1. O16Si7Zr (space group P-1, triclinic), Nb at the Zr position: ML-HSE06 hybrid DFT (remark: further charges may be stable) ε(0/+) − Ev 3.44 eV
2. CuHgO2 (space group Imma, orthorhombic), O vacancy: ML-r2SCAN with HSE06 band edges (remark: further charges may be stable) ε(0/+) − Ev 0.97 eV
3. ordered Hg0.75Zn0.25S (space group P-43m, cubic), La at the Hg position: ML-DD-RSH-CAM (remark: further charges may be stable) ε(0/+) − Ev 1.32 eV
4. ordered Cd0.2Zn0.8Se (space group R3m, rhombohedral), Au at the Cd position: ML-HSE06 hybrid DFT (remark: further charges may be stable) ε(0/+) − Ev 0.12 eV
5. O7V3 (space group C2/c, monoclinic), Fe at the vanadium position: ML-r2SCAN with HSE06 band edges (remark: further charges may be stable) ε(0/+) − Ev 0.79 eV
6. stannite Ag2CdSe4Sn, F at the Se position: ML-HSE06 hybrid DFT (remark: further charges may be stable) ε(0/+) − Ev 0.68 eV
7. BeCu2Se4Si (space group I-42m, tetragonal), B at the Si position: ML-HSE06 hybrid DFT (remark: further charges may be stable) ε(0/+) − Ev 0.01 eV
8. BGa3N8Zn6 (space group Pmc21, orthorhombic), N-on-Ga antisite: ML-r2SCAN with HSE06 band edges (remark: further charges may be stable) ε(0/+) − Ev 1.16 eV